Surrogate-model predictions

β-Ga2O3, nearest-neighbour configuration of substitutional Sr on the Ga site and a vacancy on the Ga sublattice
functional: ML-predicted HSE06
energy gain upon Sr_Ga(-1) + v_Ga(-1) → Sr_Ga–v_Ga(-2): 0.59 eV

monoclinic ZrO2, interstitial O directly beside interstitial F
functional: surrogate HSE06
binding energy (positive if they attract) (Fermi level at the host's own trapped hole's level): -0.13 eV

polar orthorhombic HfO2, substitutional Ti on the Hf sublattice next to interstitial Co
functional: ML-predicted HSE06
binding energy (positive if they attract) (Ti_Hf(-1) + Co_i(-1) → Ti_Hf–Co_i(-2)): 0.57 eV

rutile TiO2, substitutional C on the O site adjacent to an extra Na atom between lattice sites
functional: estimated HSE06
binding energy in the neutral charge state: 0.93 eV

bixbyite Y2O3, Ta in place of one Y atom beside Ge replacing an Y atom
functional: surrogate HSE06
binding energy of the neutral pair: 2.71 eV

bixbyite In2O3 in Ia-3, Cl substituting for O next to substitutional Ti on the In sublattice
functional: ML-estimated HSE06
complex binding energy, Cl_O(+1) + Ti_In(+1) → Cl_O–Ti_In(+2): -0.38 eV

silicon, Br_Si substitution next to a Fe_i interstitial
functional: surrogate HSE06
defect-pair binding energy for Br_Si(+1) + Fe_i(0) → Br_Si–Fe_i(+1): 0.7 eV

HfSiO4 in I41/amd, Ge_Si-Zn_Si pair
functional: ML-estimated HSE06
complex binding energy for total charge 0: 0.15 eV

fluorite CaF2, 1NN complex of the N_F substitutional defect with one Cl atom in place of a host F atom
functional: surrogate HSE06
energy lowering upon pairing, Cl_F(0) + N_F(0) → Cl_F–N_F(0): 1.22 eV

wurtzite AlN in P63mc, first-neighbour pair formed by substitutional C on the Al site and the C-on-Al substitution
functional: ML-estimated HSE06
fixed-charge binding energy (q = +3): 0.61 eV

α-Al2O3 in R-3c, nearest-neighbour configuration of the K-on-Al substitution and Li substituting for Al
functional: ML-estimated HSE06
binding energy (positive if they attract) (Fermi level at the valence band's top): 1.44 eV

bulk 2H-WS2, Ge_W-Si_W pair
functional: estimated HSE06
binding energy in the neutral charge state: 0.1 eV

CuAu-I ordered InGaAs2 in P-4m2, Na_Ga-Ni_In pair, an ordered alloy
functional: estimated HSE06
defect-pair binding energy for Na_Ga(0) + Ni_In(0) → Na_Ga–Ni_In(0): 0.54 eV

rutile GeO2 in P42/mnm, Mn atom occupying a Ge site next to a Na_Ge substitution
functional: ML-predicted HSE06
binding energy (positive if they attract) (Fermi level at the conduction band's bottom): -0.89 eV

β-Si3N4, Al on Si's site next to interstitial Fe
functional: surrogate HSE06
binding energy of the +2 complex: 1.5 eV

alpha-quartz SiO2 in P3221, Re_Si-Zn_Si complex
functional: ML-HSE06
binding energy (positive if they attract) (Re_Si(0) + Zn_Si(-2) → Re_Si–Zn_Si(-2)): 0.36 eV

rhombohedral perovskite LaAlO3, first-neighbour pair formed by a single Cd atom replacing Al and substitutional Cl on the O site
functional: ML-predicted HSE06
defect-pair binding energy for Cd_Al(-1) + Cl_O(+1) → Cd_Al–Cl_O(0): 0.46 eV

4H-SiC in P63mc, one Fe atom in an interstitial position in the first coordination shell of the O_C substitutional defect
functional: ML-estimated HSE06
binding energy with pair and constituents neutral: 1.35 eV

wurtzite GaN, hafnium atom occupying a gallium site next to magnesium in place of one gallium atom
functional: ML-predicted HSE06
binding energy associated with Hf_Ga(+1) + Mg_Ga(-1) → Hf_Ga–Mg_Ga(0): 0.54 eV

cubic GaP, sodium atom at an interstitial site beside lithium at a gallium site
functional: ML-estimated HSE06
binding energy for Li_Ga(-2) + Na_i(+1) → Li_Ga–Na_i(-1): 1.1 eV

zinc-blende GaAs in F-43m, K substituting for Ga adjacent to a single Li interstitial
functional: ML-HSE06
complex binding energy for total charge 0: 0.62 eV

Hf0.5Zr0.5O2 in hafnia's polar orthorhombic form, with Hf and Zr in alternate (001) planes, interstitial C next to interstitial Li
functional: estimated HSE06
binding energy (positive if they attract) (Fermi level at the conduction band's bottom): 0.28 eV

orthorhombic Si2N2O, N monovacancy as a nearest neighbour of substitutional In on the Si site
functional: estimated HSE06
binding energy (positive if they attract) (between neutral defects): 4.71 eV

2H-MoS2, vacancy left by a missing S atom next to substitutional Ga on the Mo site
functional: ML-estimated HSE06
equilibrium binding energy at the conduction band's bottom: -0.15 eV